formula & symmetry & functional & vibrational free energy at 1000 K [meV/atom] \\
\hline
BaNi2Si2O7 & C2/c & ML-r2SCAN & -192 \\
Zn2Se5 & Cc & ML-r2SCAN+rVV10 & -455 \\
Ca2FeRuN3 & C2/m & ML-r2SCAN & -244 \\
MgNiGe2 & Cmcm & ML-r2SCAN & -375 \\